Estimates from a network trained on simulations for known or invented materials (not first-principles results).

* hexagonal boron nitride (0001)/cesium hydride (100) stack: ML-r2SCAN+rVV10 with HSE06 band edges ΔE_v (BN relative to CsH) -2.9 eV
* Ti3O3N2 [Cm], Ti self-interstitial, growth conditions giving the lowest defect formation energy: ML-r2SCAN with HSE06 band edges (remark: further charges may be stable) midgap formation energy -1.1 eV
* DyZr3N2 [P-3m1], (0001) surface plane: ML-r2SCAN meta-GGA work function Φ 4.1 eV
* La2Hf2O7 [Cmc21], (110) surface, from the bulk band edges: ML-HSE06 hybrid DFT ionization potential (IP) 6.4 eV
* a-Zr0.82Nb0.18O1.55N0.36: ML-r2SCAN+rVV10 (remark: a learned potential made the glass) ΔE_f -3.1 eV/atom
* HfSi2 on F-terminated diamond(111): ML-r2SCAN with HSE06 band edges (remark: this method failed a lab check) n-type Schottky barrier height 0.4 eV
* Ca3As2P4 [Pccm], substitutional C impurity at the P site: an ML model of the study of a defect (r2SCAN+rVV10, against HSE06's band edges, with one trapped carrier's self-interaction removed) (remark: further charges may be stable) ΔE_f of the defect at midgap under optimal growth conditions for its formation 2.6 eV
* NbIr on top of aluminum antimonide (110): ML-r2SCAN with HSE06 band edges (remark: this method failed a lab check) n-type Schottky barrier height 0.9 eV